junction between In0.8125Ga0.1875As0.5625P0.4375 and GaSb0.0625As0.9375 on Zn0.375Cd0.625Se(001) by ML-HSE06 + spin-orbit coupling => predicted bandgap of the second layer 0.520 eV
junction between GaP0.625As0.375 and GaAs on AlAs(001) by ML-HSE06 + spin-orbit coupling => predicted bandgap of the second layer 1.27 eV
GaSb/Al0.6875Ga0.3125As on Al0.5Ga0.5As(001) by ML-HSE06 + spin-orbit coupling => predicted bandgap of the second layer 1.97 eV
junction between Ga0.3125Al0.6875N and In0.25Al0.125Ga0.625N on GaN(10−10) by ML-HSE06 + spin-orbit coupling => predicted bandgap of the second layer 2.66 eV
Al0.1875Ga0.8125As/In0.3125Ga0.6875As on GaAs(001) by ML-HSE06 + spin-orbit coupling => predicted bandgap of the second layer 0.87 eV
junction between In0.125Ga0.875As0.6875Sb0.3125 and Zn0.75Cd0.25S0.375Se0.625 on GaAs(110) by ML-HSE06 + spin-orbit coupling => predicted bandgap of the second layer 2.26 eV
In0.0625Al0.5625Ga0.375As/InP on In0.75Al0.25As(001) by ML-HSE06 + spin-orbit coupling => predicted bandgap of the second layer 1.22 eV
junction between Cd0.6875Zn0.3125Se and Al0.0625In0.9375As on GaSb(001) by ML-HSE06 + spin-orbit coupling => predicted bandgap of the second layer 0.381 eV
In0.875Ga0.125As/In0.6875Al0.3125As0.125P0.875 on InAs0.6875P0.3125(001) by ML-HSE06 + spin-orbit coupling => predicted bandgap of the second layer 1.42 eV
junction between Ga0.3125Al0.6875As and MgSe on In0.375Ga0.625P(110) by ML-HSE06 + spin-orbit coupling => predicted bandgap of the second layer 3.04 eV
junction between In0.375Ga0.625As0.25Sb0.75 and InP on In0.6875Al0.3125As(110) by ML-HSE06 + spin-orbit coupling => predicted bandgap of the second layer 1.23 eV
In0.5Al0.4375Ga0.0625As/In0.9375Ga0.0625P on InAs(110) by ML-HSE06 + spin-orbit coupling => predicted bandgap of the second layer 0.79 eV
junction between Ge and Al0.625Ga0.375As0.125Sb0.875 on InP(001) by ML-HSE06 + spin-orbit coupling => predicted bandgap of the second layer 1.05 eV
junction between In0.4375Al0.5Ga0.0625As and Al0.625Ga0.375As0.75Sb0.25 on GaSb(110) by ML-HSE06 + spin-orbit coupling => predicted bandgap of the second layer 0.73 eV
junction between Ge and Ga0.8125Al0.1875Sb on Zn0.6875Cd0.3125Se(001) by ML-HSE06 + spin-orbit coupling => predicted bandgap of the second layer 0.74 eV
junction between In0.875Al0.125As0.4375Sb0.5625 and In0.625Ga0.375As0.75Sb0.25 on GaSb(001) by ML-HSE06 + spin-orbit coupling => predicted bandgap of the second layer 0.149 eV
GaAs/In0.0625Al0.4375Ga0.5As0.3125P0.6875 on GaAs(001) by ML-HSE06 + spin-orbit coupling => predicted bandgap of the second layer 1.86 eV
junction between Al0.0625Ga0.9375As0.5Sb0.5 and In0.4375Al0.5625As0.875P0.125 on In0.5625Al0.4375As(001) by ML-HSE06 + spin-orbit coupling => predicted bandgap of the second layer 1.56 eV
InAs0.1875P0.8125/In0.5625Al0.1875Ga0.25As0.8125P0.1875 on GaAs(001) by ML-HSE06 + spin-orbit coupling => predicted bandgap of the second layer 1.16 eV
junction between Sn0.125Ge0.875 and Mg0.75Cd0.25S on Si0.25Ge0.75(001) by ML-HSE06 + spin-orbit coupling => predicted bandgap of the second layer 3.57 eV
junction between Ga0.25Al0.75Sb and Ga0.375In0.625As on GaSb(001) by ML-HSE06 + spin-orbit coupling => predicted bandgap of the second layer 0.246 eV
In0.375Al0.4375Ga0.1875As/In0.625Ga0.375P on InP(001) by ML-HSE06 + spin-orbit coupling => predicted bandgap of the second layer 1.34 eV
junction between MgS and Al0.75In0.25P on GaAs(110) by ML-HSE06 + spin-orbit coupling => predicted bandgap of the second layer 2.23 eV
Si0.15625Ge0.84375/Si0.5625Ge0.4375 on Ge(001) by ML-HSE06 + spin-orbit coupling => predicted bandgap of the second layer 0.621 eV